compound	symmetry	case	method	remark	result
trigonal SnCdNa2S4	P3m1	interstitial H, in the growth environment that most promotes this defect	ML-r2SCAN with HSE06 band edges	further charges may be stable	formation energy ΔE_f with the Fermi level at the center of the bandgap 0.43 eV
tetragonal hafnium orthosilicate	I4_1/amd	Nb replacing Hf, in the growth environment that most promotes this defect	ML-r2SCAN with HSE06 band edges	further charges may be stable	formation energy ΔE_f with the Fermi level at the center of the bandgap 0.97 eV
tetragonal ordered Hg0.25Zn0.75S	I-42m	Se replacing S, in the growth environment that most promotes this defect	ML-r2SCAN with HSE06 band edges	further charges may be stable	formation energy ΔE_f with the Fermi level at the center of the bandgap 0.20 eV
tetragonal ordered Cd0.5Hg0.5O	P4/nmm	P replacing O, in the growth environment that most promotes this defect	ML-r2SCAN+rVV10 with HSE06 band edges	further charges may be stable	formation energy ΔE_f with the Fermi level at the center of the bandgap 6.48 eV
Ga2NP	R3m	Si on P's site, in the growth that favours it most	ML-r2SCAN+rVV10 with HSE06 band edges	further charges may be stable	formation energy ΔE_f with the Fermi level at the center of the bandgap 1.00 eV
FeSe2	Pnnm	P on Se's site, in the growth that favours it most	ML-r2SCAN with HSE06 band edges	further charges may be stable	formation energy ΔE_f with the Fermi level at the center of the bandgap 0.62 eV
AlGeO3	P-31m	F on O's site, in the growth that favours it most	ML-r2SCAN with HSE06 band edges	further charges may be stable	formation energy ΔE_f with the Fermi level at the center of the bandgap 1.31 eV
YOF	R-3m	interstitial Na	an ML model of the study of a defect (r2SCAN, against HSE06's band edges)	further charges may be stable	E_f(defect) at E_F = (E_V + E_C)/2 for the most favorable chemical potentials 0.39 eV
tetragonal magnesium boronitride	P4/mmm	Be replacing B, in the growth environment that most promotes this defect	ML-r2SCAN with HSE06 band edges	further charges may be stable	formation energy ΔE_f with the Fermi level at the center of the bandgap 0.31 eV
monoclinic NpCa2Rb3O6	C2/m	vacant O site, in the growth environment that most promotes this defect	ML-r2SCAN with HSE06 band edges	further charges may be stable	formation energy ΔE_f with the Fermi level at the center of the bandgap 1.22 eV
trigonal AlMnSi	P3_212	Si self-interstitial, in the growth environment that most promotes this defect	ML-r2SCAN with HSE06 band edges	further charges may be stable	formation energy ΔE_f with the Fermi level at the center of the bandgap 3.71 eV
tetragonal Au3La2Sr12K3O26	I-4	antisite Sr on the Au sublattice, in the growth environment that most promotes this defect	ML-r2SCAN with HSE06 band edges	further charges may be stable	formation energy ΔE_f with the Fermi level at the center of the bandgap 3.19 eV
Li3BAs2	P21/c	Li vacancy, in the growth that favours it most	ML-r2SCAN with HSE06 band edges	further charges may be stable	formation energy ΔE_f with the Fermi level at the center of the bandgap 0.44 eV
orthorhombic tellurium(IV) oxide	Pbca	C replacing O, in the growth environment that most promotes this defect	ML-r2SCAN+rVV10 with HSE06 band edges	further charges may be stable	formation energy ΔE_f with the Fermi level at the center of the bandgap 4.97 eV
GaCuO2	P21/m	Ga vacancy, in the growth that favours it most	ML-r2SCAN+rVV10 with HSE06 band edges	further charges may be stable	formation energy ΔE_f with the Fermi level at the center of the bandgap 2.61 eV
tetragonal TaRhO4	I4_1md	interstitial H, in the growth environment that most promotes this defect	ML-r2SCAN with HSE06 band edges	further charges may be stable	formation energy ΔE_f with the Fermi level at the center of the bandgap 0.84 eV
rhombohedral silver bismuth disulfide	R-3m	Fe replacing Bi, in the growth environment that most promotes this defect	ML-r2SCAN with HSE06 band edges	further charges may be stable	formation energy ΔE_f with the Fermi level at the center of the bandgap 0.85 eV
orthorhombic CuK2As	Cmcm	C replacing As, in the growth environment that most promotes this defect	ML-r2SCAN+rVV10 with HSE06 band edges	further charges may be stable	formation energy ΔE_f with the Fermi level at the center of the bandgap 3.37 eV
RbAlTe2	I-42d	Te vacancy, in the growth that favours it most	ML-r2SCAN+rVV10 with HSE06 band edges	further charges may be stable	formation energy ΔE_f with the Fermi level at the center of the bandgap 1.65 eV
KMgF3	Pm-3m	Na on K's site, in the growth that favours it most	ML-r2SCAN with HSE06 band edges	further charges may be stable	formation energy ΔE_f with the Fermi level at the center of the bandgap -0.01 eV
orthorhombic MgCd2Se3	Imm2	vacant Cd site, in the growth environment that most promotes this defect	ML-r2SCAN+rVV10 with HSE06 band edges	further charges may be stable	formation energy ΔE_f with the Fermi level at the center of the bandgap 1.93 eV
InAl2As3	Cmc21	Co on Al's site	an ML model of the study of a defect (r2SCAN+rVV10, against HSE06's band edges)	further charges may be stable	E_f(defect) at E_F = (E_V + E_C)/2 for the most favorable chemical potentials 1.13 eV
triclinic HgTeS3	P-1	vacant S site, in the growth environment that most promotes this defect	ML-r2SCAN with HSE06 band edges	further charges may be stable	formation energy ΔE_f with the Fermi level at the center of the bandgap 0.77 eV
orthorhombic NbSnScO6	Pbca	interstitial H, in the growth environment that most promotes this defect	ML-r2SCAN with HSE06 band edges	further charges may be stable	formation energy ΔE_f with the Fermi level at the center of the bandgap -0.21 eV